Machine-learning estimates, not calculations

When the Pa-3 PtP₂(110)/Fm-3m NaI(110) interface is calculated with ML-r2SCAN+rVV10, the separation work is 0.45 J/m2. When the Fm-3m Rh(111)/I4/mmm Th₂N₂Te(101) interface is calculated with ML-r2SCAN+rVV10 (remark: this method failed a lab check: work of separation), the separation work is 1.72 J/m2. When the P4₁2₁2 Ti₅Si₄(100)/Pm-3n V₃Ge(111) interface is calculated with ML-r2SCAN+rVV10, the separation work is 4.46 J/m2. We ran ML-r2SCAN+rVV10 on the Pnma ZrGe(110)/Pm-3n Nb₃Sn(100) interface and found that its separation work is 3.51 J/m2. When the Pm-3m ZrRh₃(100)/Pm-3m Ba₃SnO(111) interface is calculated with ML-r2SCAN+rVV10, the separation work is 2.68 J/m2. When the I4/mcm Nb₅Si₃(100)/I4/mcm Fe₂B(001) interface is calculated with ML-r2SCAN+rVV10, the separation work is 4.44 J/m2. We ran ML-r2SCAN+rVV10 on the Pbcn V₂C(010)/Imm2 SrSi₆N₈(100) interface (remark: this method failed a lab check: work of separation) and found that its separation work is 3.82 J/m2. When the Pnnm Zr₂Se(100)/Fm-3m Ir(111) interface is calculated with ML-r2SCAN+rVV10, the separation work is 3.34 J/m2. When the R-3m PdCoO₂(0001)/Im-3m Mo(110) interface is calculated with ML-r2SCAN+rVV10, the separation work is 5.82 J/m2. When the Fm-3m CsH(100)/R-3m BaGeF₆(10-10) interface is calculated with ML-r2SCAN+rVV10, the separation work is 0.41 J/m2. We ran ML-r2SCAN+rVV10 on P-3m1 Ag2F(10-10) on F-43m InP(110) (remark: this method failed a lab check: work of separation) and found that its separation work is 1.17 J/m2. We ran ML-r2SCAN+rVV10 on the I4/mmm TiAl₃(001)/Fd-3m LuRh₂(100) interface and found that its separation work is 4.42 J/m2. We ran ML-r2SCAN+rVV10 on P63/mmc Mg(0001) on P-43m Cu3NbS4(110) (remark: this method failed a lab check: work of separation) and found that its separation work is 1 J/m2. When the P6/mmm NbAu₂(11-20)/P6/mmm ThIr₅(10-10) interface is calculated with ML-r2SCAN+rVV10, the separation work is 4.05 J/m2. We ran ML-r2SCAN+rVV10 on Fd-3m LaNi2(111) on Pnma Ni3B(010) and found that its separation work is 3.69 J/m2. When the Immm LiC(101)/Pnna BiNbO₄(110) interface is calculated with ML-r2SCAN+rVV10, the separation work is 0.8 J/m2. We ran ML-r2SCAN+rVV10 on the Fm-3m Pd(111)/Pca2₁ HfO₂(100) interface (remark: this method failed a lab check: work of separation) and found that its separation work is 1.41 J/m2. We ran ML-r2SCAN+rVV10 on the Fm-3m Ni(111)/Cmcm ScGe(111) interface and found that its separation work is 3.24 J/m2. We ran ML-r2SCAN+rVV10 on the C2/m MnPS₃(001)/R-3m CdCl₂(0001) interface and found that its separation work is 0.19 J/m2. We ran ML-r2SCAN+rVV10 on Zr(0001) on a matlockite-structured BiOCl(001) substrate (remark: this method failed a lab check: a work of adhesion's change between two substrates) and found that its ideal work of separation (W_sep) is 2.05 J/m2. When the Pm-3n Cr₃Si(100)/Fm-3m Al(100) interface is calculated with ML-r2SCAN+rVV10, the separation work is 3.54 J/m2. We ran ML-r2SCAN+rVV10 on the P4/mbm V₃B₂(110)/R-3 BiI₃(01-12) interface (remark: this method failed a lab check: work of separation) and found that its separation work is 2.62 J/m2. We ran ML-r2SCAN+rVV10 on the P6₃/mmc Nd(0001)/Pnnm Pd₂B(110) interface and found that its separation work is 3 J/m2. When Ir(111) on a lithiophosphate-structured Li₃PO₄(110) substrate is calculated with ML-r2SCAN+rVV10 (remark: this method failed a lab check: a work of adhesion's change between two substrates), the ideal work of separation (W_sep) is 0.71 J/m2. We ran ML-r2SCAN+rVV10 on P63/mcm Ta5N6(10-10) on P41212 SiO2(001) (remark: this method failed a lab check: work of separation) and found that its separation work is 3.17 J/m2. When the C2/c Nb₂O₅(100)/Pnma YScO₃(110) interface is calculated with ML-r2SCAN+rVV10, the separation work is 1.96 J/m2. We ran ML-r2SCAN+rVV10 on the P6₃/mmc Sr(10-10)/I4/mcm KInTe₂(100) interface (remark: this method failed a lab check: work of separation) and found that its separation work is 1.47 J/m2. When Pm-3m TmAu(100) on Immm LiC(011) is calculated with ML-r2SCAN+rVV10 (remark: this method failed a lab check: work of separation), the separation work is 1.34 J/m2. We ran ML-r2SCAN+rVV10 on the Fm-3m Rh(110)/I4₁/a CaMoO₄(101) interface (remark: this method failed a lab check: work of separation) and found that its separation work is 1.1 J/m2. We ran ML-r2SCAN+rVV10 on Fm-3m La(100) on P63/mcm Zr5Si3(10-10) and found that its separation work is 2.53 J/m2. When Al(001) on a CuAl2-structured Ta₂Si(112) substrate is calculated with ML-r2SCAN+rVV10 (remark: this method has passed no lab check, and failed one on pairs that react), the ideal work of separation (W_sep) is 3.2 J/m2. We ran ML-r2SCAN+rVV10 on Pnma CaTiO3(010) on Pca21 CoAsS(010) and found that its separation work is 0.82 J/m2.